- ThNa₂F₆ (P4₂/mnm): ML-DD-r2SCANH with spin-orbit coupling estimated E_g 11.26 eV
- SOI₂ (C2/m): ML-DFT-HSE06 estimated E_g 1.62 eV
- C₁₆H₂₀YN₈O₆ (P1̄): ML-DFT-HSE06 estimated E_g 3.61 eV
- ZnMg₃Se₄ (Pmn2₁): ML-DFT-HSE06 estimated E_g 3.42 eV
- C10H8CdN6Se2 (Cmce): ML-DFT-HSE06 estimated E_g 2.83 eV
- PbAg₄₈S₂₃ (Amm2): ML-HSE06+D3 estimated E_g 1.10 eV
- NbTa₂Se₄ (C2/m): ML-DFT-HSE06 estimated E_g 0.00 eV
- C₈H₁₆Cl₂S₂Se (C2/c): ML-DFT-HSE06 estimated E_g 3.39 eV